Estimates for ideal, clean interfaces

## P63/mmc Ti2AlC(0001) on Fddd TiGe2(111)
ML-estimated r2SCAN+rVV10 results
ideal work of separation (W_sep): 3.7 J m⁻²

## film of tetragonal TaP (103) on cubic BaF2 (111)
ML-estimated r2SCAN+rVV10 results
remark: this method failed a lab check: work of separation
ideal work of separation (W_sep): 0.7 J m⁻²

## P63/mmc BaAgP(0001) on R-3m TlBiTe2(0001)
ML-estimated r2SCAN+rVV10 results
ideal work of separation (W_sep): 1.2 J m⁻²

## film of cubic KCl (100) on orthorhombic GaO2H (100)
ML-estimated r2SCAN+rVV10 results
ideal work of separation (W_sep): 0.4 J m⁻²

## Pm-3m LaMg(110) on Fd-3m ZnGa2O4(110)
ML-estimated r2SCAN+rVV10 results
remark: this method failed a lab check: work of separation
ideal work of separation (W_sep): 3.4 J m⁻²

## film of hexagonal NbSe2 (0001) on hexagonal Ba4Ta2O9 (0001)
ML-estimated r2SCAN+rVV10 results
remark: this method failed a lab check: work of separation
ideal work of separation (W_sep): 0.4 J m⁻²

## film of cubic RbAu (100) on orthorhombic Au2O3 (010)
ML-estimated r2SCAN+rVV10 results
ideal work of separation (W_sep): 1.9 J m⁻²

## film of cubic PrCd (100) on cubic Ni (100)
ML-estimated r2SCAN+rVV10 results
ideal work of separation (W_sep): 3.6 J m⁻²

## P6/mmm NbB2(10-11) on P-62m TaN(11-20)
ML-estimated r2SCAN+rVV10 results
ideal work of separation (W_sep): 2.3 J m⁻²

## film of hexagonal Ti2InN (10-10) on hexagonal NbN (10-10)
ML-estimated r2SCAN+rVV10 results
ideal work of separation (W_sep): 2.2 J m⁻²

## film of cubic LaB6 (111) on cubic Ag (111)
ML-estimated r2SCAN+rVV10 results
ideal work of separation (W_sep): 1.6 J m⁻²

## film of orthorhombic ZrSi2 (001) on tetragonal Pt2Si (101)
ML-estimated r2SCAN+rVV10 results
ideal work of separation (W_sep): 3 J m⁻²

## film of orthorhombic Ti9Se2 (100) on cubic Cs2PbCl6 (110)
ML-estimated r2SCAN+rVV10 results
remark: this method failed a lab check: work of separation
ideal work of separation (W_sep): 2.5 J m⁻²

## film of orthorhombic LaGaO3 (001) on orthorhombic Ag2SiO3 (001)
ML-estimated r2SCAN+rVV10 results
ideal work of separation (W_sep): 0.9 J m⁻²

## film of cubic HoTl (100) on orthorhombic ZrSi2 (021)
ML-estimated r2SCAN+rVV10 results
ideal work of separation (W_sep): 2.9 J m⁻²

## SrSnO3 (001) covered by Cr (110)
ML-estimated r2SCAN+rVV10 results
remark: this method failed a lab check: a work of adhesion's change between two substrates
separation work: 3.5 J m⁻²

## film of cubic Ta (110) on cubic Ir2P (111)
ML-estimated r2SCAN+rVV10 results
ideal work of separation (W_sep): 4.9 J m⁻²

## film of cubic Au (100) on tetragonal Gd2BiO2 (001)
ML-estimated r2SCAN+rVV10 results
ideal work of separation (W_sep): 2.7 J m⁻²

## film of orthorhombic CrB (111) on InSe (0001) [P6_3/mmc]
ML-estimated r2SCAN+rVV10 results
remark: this method failed a lab check: work of separation
ideal work of separation (W_sep): 0.6 J m⁻²

## P-3m1 Ta2C(10-10) on I41/a ZrGeO4(001)
ML-estimated r2SCAN+rVV10 results
remark: this method failed a lab check: work of separation
ideal work of separation (W_sep): 2.9 J m⁻²

## film of orthorhombic Sr2Si (100) on orthorhombic SrCaSi (100)
ML-estimated r2SCAN+rVV10 results
ideal work of separation (W_sep): 1.5 J m⁻²

## film of cubic Y2C3 (110) on orthorhombic BaZnF4 (010)
ML-estimated r2SCAN+rVV10 results
remark: this method failed a lab check: work of separation
ideal work of separation (W_sep): 1.3 J m⁻²

## P-31m Ta2N(0001) on P21/c Pd7Se2(100)
ML-estimated r2SCAN+rVV10 results
ideal work of separation (W_sep): 4.5 J m⁻²

## film of monoclinic Co2Al9 (101) on orthorhombic CuSbS2 (001)
ML-estimated r2SCAN+rVV10 results
remark: this method failed a lab check: work of separation
ideal work of separation (W_sep): 1.7 J m⁻²